YCoF₆ (yttrium cobalt fluoride) (No. 5)
functional: ML-r²SCAN+U shifted to the HSE06 gap
Abbe number: 37

CaAu2F8 (I422)
functional: ML-r²SCAN shifted to the HSE06 gap
Abbe number: 41